These calculated values have been blurred a little, so none is exact

{"compound": "zinc-blende GaAs", "space_group": "F-43m", "system": "V_As vacancy paired with a vacancy on the Ga site", "method": "approximate HSE06", "remark": "v_As can rearrange into a lower defect; v_Ga can rearrange into a lower defect", "equilibrium binding energy at mid-gap [eV]": 1.81}